Estimates, from a fitted model

# ML-estimated band-gap energy [eV]; ML-estimated volume per atom [Å³ per atom]; ML-estimated heat of formation [eV/atom]
Ba3ScSe4Cl: 2.7 30.1 -2.3
Si0.6P0.4: 1.3 18.96 -0.21
Y0.92Tl0.08Bi2FO4: 2.8 15.12 -2.3
AgInTeS: 1.4 28.0 -0.40
Mg0.03Fe0.97B2O4: 3.7 8.70 -2.4
potassium gallium oxide (KGa5O8): 4.4 12.71 -2.3
BaFAs: 0.9 24.0 -2.5
Ni2S3O8: 4.0 12.14 -1.3